Estimated by a model fitted to DFT

We ran surrogate r²SCAN+rVV10 on BaTe2 (112) [I4/mcm] deposited on RbSmSe2 (10-11) [R-3m] and found that its interface separation energy is 0.48 J/m^2.
When Pm-3m TmIn3(100) on Pm-3m YPt3(100) is calculated with surrogate r²SCAN+rVV10, the interface separation energy is 3.82 J/m^2.
When HfSi2 (001) [Cmcm] deposited on Ba2PbO4 (110) [I4/mmm] is calculated with surrogate r²SCAN+rVV10 (remark: this method failed a lab check: work of separation), the interface separation energy is 2.78 J/m^2.
When P63mc CdBr2(0001) on P-3m1 ZrSe2(0001) is calculated with surrogate r²SCAN+rVV10, the interface separation energy is 0.24 J/m^2.
When TiO2 (100) [P42/mnm] deposited on ZnAs (001) [Pbca] is calculated with surrogate r²SCAN+rVV10, the interface separation energy is 0.39 J/m^2.
When P-6m2 TaN(10-11) on Cmcm ZrSi2(010) is calculated with surrogate r²SCAN+rVV10, the interface separation energy is 4.32 J/m^2.
When P4/nmm Ba2OTe(001) on P42/nmc ZrO2(001) is calculated with surrogate r²SCAN+rVV10, the interface separation energy is 0.67 J/m^2.
We ran surrogate r²SCAN+rVV10 on SrTl (110) [Pm-3m] deposited on TiAl (110) [P4/mmm] and found that its interface separation energy is 1.64 J/m^2.
We ran surrogate r²SCAN+rVV10 on TiIr3 (111) [Pm-3m] deposited on SrMg2Sb2 (0001) [P-3m1] (remark: this method failed a lab check: work of separation) and found that its interface separation energy is 2.15 J/m^2.
We ran surrogate r²SCAN+rVV10 on Au (110) [Fm-3m] deposited on Mo (110) [Im-3m] and found that its interface separation energy is 3.49 J/m^2.
When Ho (10-10) [P63/mmc] deposited on Al (110) [Fm-3m] is calculated with surrogate r²SCAN+rVV10, the interface separation energy is 2.69 J/m^2.
We ran surrogate r²SCAN+rVV10 on ScRh3 (100) [Pm-3m] deposited on CaGa2As2 (10-14) [R-3m] (remark: this method failed a lab check: work of separation) and found that its interface separation energy is 3.13 J/m^2.
When Ni (111) deposited on Mo-ended A15-type Mo3Si (001) is calculated with surrogate r²SCAN+rVV10 (remark: this method has passed no lab check, and failed one on pairs that react), the work of interfacial separation per unit area is 3.89 J/m^2.
When V3B2 (201) [P4/mbm] deposited on PbS (110) [Fm-3m] is calculated with surrogate r²SCAN+rVV10 (remark: this method failed a lab check: work of separation), the interface separation energy is 2.47 J/m^2.
When P4/mmm CuAu(101) on P21/c Pt5Se4(001) is calculated with surrogate r²SCAN+rVV10, the interface separation energy is 1.57 J/m^2.
We ran surrogate r²SCAN+rVV10 on Pd2B (101) [Pnnm] deposited on CrB (021) [Cmcm] and found that its interface separation energy is 4.6 J/m^2.
We ran surrogate r²SCAN+rVV10 on Ta (110) deposited on α-MoB-type MoB (110) (remark: this method has passed no lab check, and failed one on pairs that react) and found that its work of interfacial separation per unit area is 4.69 J/m^2.
When Ni3P (110) [I-4] deposited on CoSi2 (110) [Fm-3m] is calculated with surrogate r²SCAN+rVV10, the interface separation energy is 3.12 J/m^2.
When MoC (10-10) [P-6m2] deposited on RuO2 (110) [P42/mnm] is calculated with surrogate r²SCAN+rVV10, the interface separation energy is 2.51 J/m^2.
When Ga(010) on Ti-ended Ti2SnC(0001) (211 MAX structure) is calculated with surrogate r²SCAN+rVV10 (remark: this method has passed no lab check, and failed one on pairs that react), the work of interfacial separation per unit area is 3.58 J/m^2.
When P4/nmm TaMoN(001) on Fd-3m LaMg2(110) is calculated with surrogate r²SCAN+rVV10, the interface separation energy is 1.8 J/m^2.
We ran surrogate r²SCAN+rVV10 on HfB2 (10-11) [P6/mmm] deposited on Lu (10-10) [P63/mmc] and found that its interface separation energy is 3.41 J/m^2.
When TiH2 (101) [I4/mmm] deposited on Nb4N5 (100) [I4/m] is calculated with surrogate r²SCAN+rVV10, the interface separation energy is 2.03 J/m^2.
We ran surrogate r²SCAN+rVV10 on P6/mmm ScB2(10-11) on I-42d SiO2(001) (remark: this method failed a lab check: work of separation) and found that its interface separation energy is 2.32 J/m^2.